Within ML-r²SCAN+rVV10, CuAu(101) on fluorite-type PbF₂(111) (remark: this method failed a lab check) is found to have a metal–substrate work of adhesion Wa (not exceeding 2σ_metal) of 0.63 J/m².
Within ML-r2SCAN, hexagonal BaPdZn intermetallic (P6̄2m) is found to have a bulk modulus of 44 GPa.
Sc2Ni9Pd9Au4 (P4/mmm) was studied in ML-r2SCAN, where its Debye temp. equals 309 K.
orthorhombic Cs₃ClO₅ (Cmcm) was studied in ML-r²SCAN shifted to the HSE06 gap, where its birefringence at 589 nm equals 0.029.